Surrogate-model predictions

formula  functional  remark  result
tetragonal SrMoO$_4$(001) with a cubic GaAs(100) overlayer  estimated r²SCAN+rVV10  -  work of separation (WoS) 0.8 J m⁻²
monoclinic YTaO$_4$(010) with an α-Pt$_2$Si(101) overlayer  estimated r²SCAN+rVV10  this method failed a lab check: work of separation  work of separation (WoS) 0.7 J m⁻²
fcc Au(111) with a η′-Cu$_6$Sn$_5$(100) overlayer  estimated r²SCAN+rVV10  -  work of separation (WoS) 2 J m⁻²
P42/mnm MgH2(100) on R-3m CaCN2(11-20)  estimated r²SCAN+rVV10  -  work of separation (WoS) 0.6 J m⁻²
body-centered tetragonal In(110) with an orthorhombic HfSi(001) overlayer  estimated r²SCAN+rVV10  -  work of separation (WoS) 1.7 J m⁻²
fluorite CaF$_2$(110) with an orthorhombic CoGe$_2$(110) overlayer  estimated r²SCAN+rVV10  this method failed a lab check: work of separation  work of separation (WoS) 0.5 J m⁻²
cubic MgS(100) with a tetragonal NbP(001) overlayer  estimated r²SCAN+rVV10  this method failed a lab check: work of separation  work of separation (WoS) 1.7 J m⁻²
P-3m1 La2O3(0001) on Immm LiC(101)  estimated r²SCAN+rVV10  -  work of separation (WoS) 0.6 J m⁻²
Cmcm TaB(010) on F-43m GaAs(110)  estimated r²SCAN+rVV10  this method failed a lab check: work of separation  work of separation (WoS) 3.1 J m⁻²
Fm-3m Rh(100) on I41/a BaWO4(001)  estimated r²SCAN+rVV10  this method failed a lab check: work of separation  work of separation (WoS) 1 J m⁻²
trigonal Pr$_2$O$_3$(0001) with a B2 TiRe(110) overlayer  estimated r²SCAN+rVV10  this method failed a lab check: work of separation  work of separation (WoS) 1.9 J m⁻²
hcp Lu(10$\bar{1}$1) with a tetragonal FePt(101) overlayer  estimated r²SCAN+rVV10  -  work of separation (WoS) 4 J m⁻²
tetragonal SnO$_2$(100) with a cubic Ag$_2$O(110) overlayer  estimated r²SCAN+rVV10  -  work of separation (WoS) 1 J m⁻²
P21/c SrNb2O6(010) on Fm-3m PbSe(110)  estimated r²SCAN+rVV10  -  work of separation (WoS) 0.6 J m⁻²
cubic Mo$_3$Ge(100) with an AlB2-type ThNi$_2$(0001) overlayer  estimated r²SCAN+rVV10  -  work of separation (WoS) 4.9 J m⁻²
Fm-3m Pb(100) on Cmcm TiSi2(010)  estimated r²SCAN+rVV10  -  work of separation (WoS) 1.7 J m⁻²
cubic SrN$_2$O$_6$(100) with a tetragonal TaP(001) overlayer  estimated r²SCAN+rVV10  this method failed a lab check: work of separation  work of separation (WoS) 3.4 J m⁻²
hexagonal CdSe(10$\bar{1}$0) with a cubic Ir(100) overlayer  estimated r²SCAN+rVV10  this method failed a lab check: work of separation  work of separation (WoS) 2 J m⁻²
cubic SrO(100) with a delafossite CuCrO$_2$(1$\bar{1}$02) overlayer  estimated r²SCAN+rVV10  -  work of separation (WoS) 0.7 J m⁻²
hexagonal LaCu$_2$(10$\bar{1}$1) with a hexagonal Mo$_2$GaC(0001) overlayer  estimated r²SCAN+rVV10  -  work of separation (WoS) 3.3 J m⁻²
L12 ThRh$_3$(111) with a cubic ScAl$_3$(111) overlayer  estimated r²SCAN+rVV10  -  work of separation (WoS) 4 J m⁻²
Fm-3m InTe(100) on Pm-3m Mg3NF3(100)  estimated r²SCAN+rVV10  this method failed a lab check: work of separation  work of separation (WoS) 0.6 J m⁻²
monoclinic Pt$_3$Si(11$\bar{1}$) with a hexagonal Pt$_2$Ge(11$\bar{2}$1) overlayer  estimated r²SCAN+rVV10  -  work of separation (WoS) 2.9 J m⁻²
cubic LaAlO$_3$(110) with a B2 ErMg(110) overlayer  estimated r²SCAN+rVV10  this method failed a lab check: work of separation  work of separation (WoS) 2.5 J m⁻²
orthorhombic Ba$_2$ZnAs$_2$(010) with a rhombohedral Sr$_2$NI(0001) overlayer  estimated r²SCAN+rVV10  -  work of separation (WoS) 0.3 J m⁻²
β-Mo$_2$N(001) with a cubic ZrN(100) overlayer  estimated r²SCAN+rVV10  -  work of separation (WoS) 2.3 J m⁻²
Fm-3m La(100) on Pnma NiGe(011)  estimated r²SCAN+rVV10  -  work of separation (WoS) 2.9 J m⁻²
I4/mcm Ta2Si(211) on Fm-3m Au(111)  estimated r²SCAN+rVV10  -  work of separation (WoS) 3.3 J m⁻²
cubic LaSe(100) with a rock-salt GdSb(100) overlayer  estimated r²SCAN+rVV10  -  work of separation (WoS) 1.5 J m⁻²
cation-ordered rock-salt Li$_3$NbO$_4$(110) with a cubic Na$_2$Se(110) overlayer  estimated r²SCAN+rVV10  -  work of separation (WoS) 0.8 J m⁻²
cubic RbBr(100) with an orthorhombic Si$_2$CN$_4$(100) overlayer  estimated r²SCAN+rVV10  -  work of separation (WoS) 0.5 J m⁻²
Bi(0001) on a B-terminated Mo$_2$B(001) (CuAl2 structure) substrate  estimated r²SCAN+rVV10  this method has passed no lab check, and failed one on pairs that react  interfacial cleavage energy 1.1 J m⁻²